Estimated by a model fitted to DFT

formula & method & remark & ideal work of separation (W$_{sep}$) [J/m^2] \\
\hline
cubic Co$_2$MnSi (111)/hexagonal VB$_2$ (10$\bar{1}$1) junction & ML-r2SCAN+rVV10 & - & 3.96 \\
Fd-3m LaRh2(111) on Pm-3m TmIn3(111) & ML-r2SCAN+rVV10 & - & 2.48 \\
Fddd TiSi2(010) on I-42m Ag2BaGeS4(110) & ML-r2SCAN+rVV10 & this method failed a lab check: work of separation & 1.33 \\
bcc Mo (110)/zircon-type NbBO$_4$ (110) junction & ML-r2SCAN+rVV10 & this method failed a lab check: work of separation & 2.49 \\
tetragonal PdHg (101)/fcc Au (100) junction & ML-r2SCAN+rVV10 & - & 2.26 \\
Pm-3m ScPt(110) on Pm-3m SmRh(110) & ML-r2SCAN+rVV10 & - & 2.54 \\
orthorhombic NiSi (111)/delafossite PtCoO$_2$ (0001) junction & ML-r2SCAN+rVV10 & - & 5.8 \\
orthorhombic ScGe$_2$ (010)/tetragonal TmOI (001) junction & ML-r2SCAN+rVV10 & this method failed a lab check: work of separation & 0.79 \\